Approximate values from a learned model for materials that may not exist (not first-principles results).

non-crystalline In44Sb26Se30; ML-r2SCAN+rVV10 (remark: a learned potential made the glass); Young's modulus: 37.7 GPa
cubic cesium sulfide Cs2S (space group Fm-3m), point defect F_S; ML-HSE06 hybrid DFT (remark: further charges may be stable); (+/0) thermodynamic transition level above the valence band edge: 2.50 eV